Estimates for ideal, clean interfaces

With ML-estimated r2SCAN+rVV10, we obtain for VIr₃(111) grown on Cd(0001) a work of separation (WoS) of 2.73 J/m².
With ML-estimated r2SCAN+rVV10, we obtain for P63/mmc InGaO3(0001) on P63mc CdBr2(0001) [4H polytype] a work of separation (WoS) of 0.21 J/m².
Calculations on Pnma SrRuO3(010) on P-3m1 Sc2C(10-10) with ML-estimated r2SCAN+rVV10 yield a work of separation (WoS) of 4.76 J/m².
Calculations on AuSn(10-11) grown on SrHg(110) with ML-estimated r2SCAN+rVV10 yield a work of separation (WoS) of 1.75 J/m².
With ML-estimated r2SCAN+rVV10, we obtain for Fe₄N(100) grown on ScS(100) a work of separation (WoS) of 2.35 J/m².
With ML-estimated r2SCAN+rVV10, we obtain for Nb₅N₆(0001) grown on Mg₄Nb₂O₉(0001) (remark: this method failed a lab check: work of separation) a work of separation (WoS) of 3.7 J/m².
Calculations on C2/m CoGe(001) on Fddd TiSi2(111) with ML-estimated r2SCAN+rVV10 yield a work of separation (WoS) of 3.56 J/m².
With ML-estimated r2SCAN+rVV10, we obtain for Ce(001) on top of SnO(001) (litharge type) (remark: this method failed a lab check: a work of adhesion's change between two substrates) an interfacial cleavage energy of 0.92 J/m².
With ML-estimated r2SCAN+rVV10, we obtain for WB₂(10-12) grown on In(101) a work of separation (WoS) of 2.17 J/m².
With ML-estimated r2SCAN+rVV10, we obtain for P63/mmc V2GaC(0001) on F-43m InSb(110) (remark: this method failed a lab check: work of separation) a work of separation (WoS) of 2.47 J/m².
With ML-estimated r2SCAN+rVV10, we obtain for CaZn₂P₂(10-11) grown on CaZn₂As₂(10-11) a work of separation (WoS) of 1.29 J/m².
With ML-estimated r2SCAN+rVV10, we obtain for BaSiF₆(11-20) grown on BaS₃(100) a work of separation (WoS) of 0.34 J/m².
Calculations on Ti₂O(0001) grown on ZrCoBi(100) with ML-estimated r2SCAN+rVV10 (remark: this method failed a lab check: work of separation) yield a work of separation (WoS) of 3.31 J/m².
With ML-estimated r2SCAN+rVV10, we obtain for TiS₃(001) grown on cubic CdSe(110) a work of separation (WoS) of 0.24 J/m².
With ML-estimated r2SCAN+rVV10, we obtain for hexagonal ZnS(10-10) [4H polytype] grown on BaH₂(100) a work of separation (WoS) of 1.03 J/m².
Calculations on ZrB₁₂(100) grown on HfO₂(010) (Pbca) with ML-estimated r2SCAN+rVV10 (remark: this method failed a lab check: work of separation) yield a work of separation (WoS) of 2.76 J/m².